Within ML-r2SCAN with HSE06 band edges, ZrRu on 3C-SiC(001) (remark: this method failed a lab check) is found to have an n-type Schottky barrier height of 0.43 eV. the AlAs(001)–ScGa3 interface was studied in ML-r2SCAN with HSE06 band edges (remark: this method failed a lab check), where its n-type Schottky barrier height equals 0.59 eV. Within ML-r2SCAN with HSE06 band edges, the Si(110)–Ni2In3 interface (remark: this method failed a lab check) is found to have an n-type Schottky barrier height of 0.56 eV. the diamond(100)–RhPb2 interface was studied in ML-r2SCAN with HSE06 band edges (remark: this method failed a lab check), where its n-type Schottky barrier height equals 4.39 eV. TiC on GaN(0001) was studied in ML-r2SCAN with HSE06 band edges (remark: this method failed a lab check), where its n-type Schottky barrier height equals 1.28 eV. Within ML-r2SCAN with HSE06 band edges, the Ga2AsP(001)–W2B interface (remark: this method failed a lab check) is found to have an n-type Schottky barrier height of 0.99 eV. the c-BN(110)–Pt7Cu interface was studied in ML-r2SCAN with HSE06 band edges (remark: this method failed a lab check), where its n-type Schottky barrier height equals 3.16 eV. Within ML-r2SCAN with HSE06 band edges, the GaN(10-10)–YIr interface (remark: this method failed a lab check) is found to have an n-type Schottky barrier height of 0.85 eV. the AlGaN2(10-10)–Sn interface was studied in ML-r2SCAN with HSE06 band edges (remark: this method failed a lab check), where its n-type Schottky barrier height equals 1.76 eV. Within ML-r2SCAN with HSE06 band edges, the c-BN(110)–Rh3Se8 interface (remark: this method failed a lab check) is found to have an n-type Schottky barrier height of 3.09 eV. Within ML-r2SCAN with HSE06 band edges, the Si(111)–YS interface (remark: this method failed a lab check) is found to have an n-type Schottky barrier height of 0.53 eV. the 3C-SiC(100)–Pt2Ge interface was studied in ML-r2SCAN with HSE06 band edges (remark: this method failed a lab check), where its n-type Schottky barrier height equals 0.65 eV.